ML-DFT (r2SCAN) gives a TiNi/AlGaAs2(110) Schottky contact a γ_int of 0.38 J/m2. ML-DFT (r2SCAN) gives a Sb/Cd2SeTe(110) Schottky contact a γ_int of 0.52 J/m2.